Surrogate-model predictions

crystal, functional, remark, work of separation per unit area [J m-2]
TiO2(112) [I4_1/amd] on tetragonal BiOBr(001), surrogate r²SCAN+rVV10, -, 0.3
cubic YZn(110) on tetragonal V3B2(100), surrogate r²SCAN+rVV10, -, 3.4
hexagonal Zr(0001) on cubic LaPb3(111), surrogate r²SCAN+rVV10, -, 2.3
CuAu-type NbIr(110) on hexagonal VB2(10-11), surrogate r²SCAN+rVV10, -, 4.6
Im-3m Fe(110) on R3m InGaZnO4(11-20), surrogate r²SCAN+rVV10, this method failed a lab check: work of separation, 2.1
P63/mmc NbSe2(0001) on Pm-3m YMg(110), surrogate r²SCAN+rVV10, -, 2.4
P6/mmm TaB2(0001) on P-62m NaO(0001), surrogate r²SCAN+rVV10, this method failed a lab check: work of separation, 2.8
orthorhombic TaNi3(001) on hexagonal Hf(10-10), surrogate r²SCAN+rVV10, -, 4.7